Estimates for ideal, clean interfaces

| compound | theory | work of separation W_sep [J m-2] |
|---|---|---|
| Ru(0001) (P63/mmc) on MoP(10-10) (P-6m2) | ML-estimated r2SCAN+rVV10 | 4.41 |
| Fm-3m Rh(110) on Fm-3m PaAs(100) | ML-estimated r2SCAN+rVV10 | 4.42 |